Note: every value here is a machine-learned estimate of the named method's result; none was calculated or measured. Some random noise has been added.

The predicted interfacial segregation energy (energy at the preferred interface site, taking the semiconductor interior as zero) for the N interstitial at the plane of contact between amorphous Tm0.7Al0.3O0.91N0.39 and SiGe3(001) (remark: an idealized interface; a learned potential made the glass), using ML-predicted r2SCAN, is 0.1 eV.
As for a single B atom replacing Si at the boundary between Si(001) and a film of Nb3Ge (A15) (remark: an idealized interface), the interface segregation energy with ML-predicted r2SCAN comes out at -0.86 eV.
For the interfacial segregation energy (energy at the preferred interface site, taking the semiconductor interior as zero) for Al at an interstitial site at the plane of contact between WSi2 and SiGe(110) (remark: an idealized interface), the ML-predicted r2SCAN value is -2.3 eV.
For the interface segregation energy for the Rh2Sn/Si(111) interface with a single S atom replacing Si (remark: an idealized interface), the ML-predicted r2SCAN value is about -1.80 eV.
This section concerns an interstitial Ag atom placed at the CoAl (CsCl type)-on-Si(001) interface (remark: an idealized interface), whose segregation energy per atom (most stable interface position minus a position inside the semiconductor) in ML-predicted r2SCAN is -2.05 eV.
The ML-predicted r2SCAN data give the interfacial segregation energy for the Ru interstitial at the plane of contact between Ir2Si (Co2Si type) and SiGe(001) (remark: an idealized interface) as -2.6 eV.
The short answer is that the ML-predicted r2SCAN best-site segregation energy for TiNi2Ga on Si(001) with the Mo_i defect at the interface (remark: an idealized interface) is -2.4 eV.
Estimated interface segregation energy for a substitutional Bi atom at the Si(001) face beneath a layer of NbS (relaxed from COD 1539266) (remark: an idealized interface) (ML-predicted r2SCAN): -1.7 eV.
Checked the ML-predicted r2SCAN segregation energy (energy change on moving the dopant from inside the semiconductor to its most stable interface site) for BeAu on Si(111) with the In_Si substitutional defect at the interface (remark: an idealized interface) and got about -0.8 eV.
The ML-predicted r2SCAN prediction for the interface segregation energy of the P-on-Si substitution in the interfacial region of Nb3Rh/Si(001) (remark: an idealized interface) is -0.3 eV.
As for an interface between V3Ge and Si(110) containing a single Ni interstitial (remark: an idealized interface), the segregation energy per atom (most stable interface position minus a position inside the semiconductor) with ML-predicted r2SCAN comes out at about -1.89 eV.
